Estimates for ideal, clean interfaces

ML-r2SCAN+rVV10 run on P63/mmc Mg(10-10) on P4/mmm TaRu(101) finished: work of separation = 2.81 J m-2
ML-r2SCAN+rVV10 run on LuS(100) [Fm-3m]/Cu3Al(021) [Pmmn] finished: work of separation = 1.89 J m-2
ML-r2SCAN+rVV10 run on HoRh(110) [Pm-3m]/GaPO4(10-12) [P3_121] (remark: this method failed a lab check: work of separation) finished: work of separation = 2.67 J m-2
ML-r2SCAN+rVV10 run on Nb2Se3(10-1) [P2_1/m]/Pd2Si(10-10) [P-62m] finished: work of separation = 1.1 J m-2
ML-r2SCAN+rVV10 run on Pt3Ge2(100) [Pnma]/HfSe3(001) [P2_1/m] (remark: this method failed a lab check: work of separation) finished: work of separation = 1.34 J m-2
ML-r2SCAN+rVV10 run on KTaO3(110) [Pm-3m]/GaAs(110) [F-43m] finished: work of separation = 1.08 J m-2
ML-r2SCAN+rVV10 run on AlInAs2(001) [P-4m2] [zincblende (100)]/SrWO4(001) [I4_1/a] finished: work of separation = 0.41 J m-2
ML-r2SCAN+rVV10 run on Bi2SiO5(110) [Cmc2_1]/LaAlO3(01-12) [R-3c] finished: work of separation = 1.61 J m-2
ML-r2SCAN+rVV10 run on MoB(001) [I4_1/amd]/Bi2Te3(0001) [R-3m] (remark: this method failed a lab check: work of separation) finished: work of separation = 0.87 J m-2
ML-r2SCAN+rVV10 run on Im-3m K(110) on P63/mmc Re(10-11) finished: work of separation = 1.2 J m-2
ML-r2SCAN+rVV10 run on Pt(111) on YAlO3(010) (orthorhombic perovskite structure) (remark: this method failed a lab check: a work of adhesion's change between two substrates) finished: work of separation = 1.98 J m-2
ML-r2SCAN+rVV10 run on Ti5Si4(001) [P4_12_12]/AuSn(10-11) [P6_3/mmc] finished: work of separation = 2.79 J m-2
ML-r2SCAN+rVV10 run on P63/mmc MoS2(0001) on R-3 Y6WO12(11-20) finished: work of separation = 0.44 J m-2
ML-r2SCAN+rVV10 run on Fm-3m PrH2(110) on C2/m TaAs2(20-1) finished: work of separation = 1.85 J m-2
ML-r2SCAN+rVV10 run on P3121 Te(10-10) on Im-3 IrAs3(110) finished: work of separation = 1.34 J m-2
ML-r2SCAN+rVV10 run on Rh(110) [Fm-3m]/PbTiO3(100) [Pm-3m] (remark: this method failed a lab check: work of separation) finished: work of separation = 2.02 J m-2